ML estimates for possibly hypothetical materials (not simulated directly).

two-layer Pb2Bi2S5 by ML-r2SCAN+rVV10 (remark: this method failed a lab check) => energy per unit area required to separate the layers 0.286 J m-2
bilayer InSI by ML-r2SCAN+rVV10 (remark: this method failed a lab check) => energy per unit area required to separate the layers 0.208 J m-2